# Machine-learning estimates for real and hypothetical materials (not first-principles results)

Calculations on SrMnSiO5 in No. 15 with ML-r2SCAN+U yield a conduction-band effective mass along c of 0.69 m₀. With ML-r2SCAN+rVV10, we obtain for C20H30Br2Th in No. 42 a conduction-band effective mass along c of 16.4 m₀. With ML-r2SCAN meta-GGA, we obtain for Sb16O25 in No. 121 a conduction-band effective mass along c of 3.5 m₀. Calculations on K2Zr(AsO4)2 in No. 147 with ML-r2SCAN meta-GGA yield a conduction-band effective mass along c of 2.27 m₀. Calculations on PbSTeO6 in No. 163 with ML-r2SCAN meta-GGA yield a conduction-band effective mass along c of 0.78 m₀. Calculations on Hg7Nd6F31 in R3 with ML-r2SCAN meta-GGA yield a conduction-band effective mass along c of 2.36 m₀. With ML-r2SCAN+rVV10, we obtain for C12H9BrN2 in No. 2 a conduction-band effective mass along c of 3.9 m₀. Calculations on BaMg2F8 in No. 12 with ML-r2SCAN meta-GGA yield a conduction-band effective mass along c of 6.0 m₀. With ML-r2SCAN meta-GGA, we obtain for MgZrWO6 in No. 163 a conduction-band effective mass along c of 2.61 m₀. Calculations on Na4US5 in No. 66 with ML-r2SCAN meta-GGA yield a conduction-band effective mass along c of 13.1 m₀. Calculations on Rb5AuTe2 in No. 166 with ML-r2SCAN+rVV10 yield a conduction-band effective mass along c of 0.49 m₀. Calculations on K2AuI in No. 166 with ML-r2SCAN+rVV10 yield a conduction-band effective mass along c of 0.69 m₀. Calculations on Rb2MnPbBr6 in R-3 with ML-r2SCAN+U+rVV10 yield a conduction-band effective mass along c of 0.92 m₀. Calculations on ZrAs2S6 in Fdd2 with ML-r2SCAN+rVV10 yield a conduction-band effective mass along c of 1.21 m₀. With ML-r2SCAN+rVV10, we obtain for Na2La2Te3Se in No. 1 a conduction-band effective mass along c of 0.75 m₀. Calculations on Ca3Mg2Zn4Cr3N12 in Pmn21 with ML-r2SCAN meta-GGA yield a conduction-band effective mass along c of 3.4 m₀.